Properties predicted by machine learning for possibly hypothetical materials.

BeK$_{2}$Ge$_{8}$P$_{8}$ in P3$_{1}$12, no. 151 by ML-r²SCAN, quasi-harmonic to first order → α$_{V}$/3 at 300 K (r2SCAN) 11 ppm/°C
amorphous Zn–Ga–O–N (35 at.% Zn, 14.3 at.% Ga, 39 at.% O and 11.7 at.% N) by ML-r²SCAN+rVV10 (remark: a learned potential made the glass) → E 99 GPa
Ga2S3 in Imm2, at 300 K by ML-r²SCAN+rVV10 → isotopically pure lattice thermal conductivity 13 W m⁻¹ K⁻¹
Dy$_{0.8}$Al$_{0.2}$O$_{1.09}$N$_{0.27}$/4H-SiC gate stack by ML-r²SCAN with hybrid band edges (remark: a learned potential made the glass; this method failed a lab check; 4f levels left out) → CBO (Dy$_{0.8}$Al$_{0.2}$O$_{1.09}$N$_{0.27}$ relative to 4H-SiC) 0.1 eV